Learned estimates of DFT results (not first-principles results):

PbS(110) deposited on Rb$_{3}$AuO(110) by ML-r2SCAN+rVV10 (remark: this method failed a lab check) => work of separation 0.73 J/m²
HfNi$_{2}$Ga/Si(001), with Al segregated at the interface by ML-r2SCAN with HSE06 band edges (remark: this method failed a lab check) => electron barrier 0.43 eV
In$_{0.375}$Ga$_{0.625}$As$_{0.4375}$Sb$_{0.5625}$/In$_{x}$Al$_{1-x}$As (x = 0.9375) heterojunction, strained to AlSb (001) by ML-HSE06 + spin-orbit coupling (remark: this method failed a lab check) => hole barrier from the first layer into the second 0.40 eV
MgSn(SmO$_{3}$)$_{2}$ in R-3 by ML-r2SCAN (remark: without LO-TO splitting) => highest zone-center phonon frequency 672 cm-1